ML estimates for real and hypothetical materials (not calculations)

| Compound | Theory | Remark | Static dielectric constant |
|---|---|---|---|
| amorphous zirconium hafnium lanthanum oxynitride (Zr0.67Hf0.27La0.06O1.826N0.096) | ML-r²SCAN | a learned potential made the glass | 23 |
| amorphous In54Ga33Sn13 oxide | ML-r²SCAN | a learned potential made the glass | 15 |
| amorphous S81B19 oxynitride with 22% N | ML-r²SCAN | a learned potential made the glass | 6.0 |
| amorphous Te0.71Ta0.14La0.09Bi0.06O1.99 | ML-r²SCAN | a learned potential made the glass | 22 |
| amorphous Hf0.38Al0.36La0.21Si0.05O1.72 | ML-r²SCAN | a learned potential made the glass | 16 |
| amorphous Ba77Co23 oxide | ML-r²SCAN | a learned potential made the glass | 16 |
| amorphous Si89Sr6Ge5 oxide | ML-r²SCAN | a learned potential made the glass | 4.5 |
| amorphous Cu59Sr41 oxide | ML-r²SCAN | a learned potential made the glass | 13 |